ML estimates for materials that may not exist:

Compound & Space group & Case & Theory & Remark & Result \\
\hline
amorphous Si$_{0.96}$Ta$_{0.04}$O$_{1.597}$N$_{0.282}$ & - & - & an ML model of a learned potential & - & density (d) 2.60 g/cm³ \\
amorphous 65.3B$_{2}$O$_{3}$-34.7TiO$_{2}$ (mol%) & - & - & ML-DFT (r2SCAN) & a learned potential made the glass & static relative permittivity ε$_{r}$ 5.84 \\
(111) CaGeO$_{3}$ surface & No. 63 & - & ML-r2SCAN+rVV10 & - & γ$_{surf}$ 1.25 J/m^2 \\
Pb$_{0.5}$Ca$_{0.5}$SnO$_{3}$/Ba$_{0.5}$Sr$_{0.5}$Ge$_{0.25}$Hf$_{0.75}$O$_{3}$, coherently strained to (001)-oriented BaTiO$_{3}$ & - & - & an ML model of a dielectric-dependent hybrid + spin-orbit coupling & this method failed a lab check & valence band offset of the first layer with respect to the second layer 1.14 eV \\
P63mc MoN(10-10) on P63/mmc CuAlO2(10-10) & - & - & ML-r2SCAN+rVV10 & this method failed a lab check & work of separation (WoS) 1.67 J/m^2 \\
BaPtNF$_{5}$ & No. 8 & - & ML-hybrid DFT (HSE06) & - & total (electronic + ionic) dielectric constant 6.7 \\
CuHfO$_{3}$ & No. 14 & at 300 K & ML-DFT (r2SCAN) & - & isotopically pure κ$_{ph}$ 7.0 W/mK \\
KSrTbWO$_{6}$ & No. 216 & K$_{\mathrm{i}}$, in the growth that favours it most & ML-r2SCAN with HSE06 band edges & further charges may be stable & defect formation energy at mid-gap 1.88 eV \\